Output of a DFT surrogate for real and hypothetical materials:

We ran ML-r2SCAN+rVV10 on neutral V(S) in Ag2MgGeS4 (Pmn2_1, No. 31) and found that its change in total cell magnetization due to one vacancy is -0.001 Bohr magnetons. When amorphous Si51Al31Zr18 oxynitride with 7% N is calculated with ML-r2SCAN with HSE06's shift (remark: a learned potential made the glass; this method failed a lab check), the index of refraction at 633 nm is 1.697.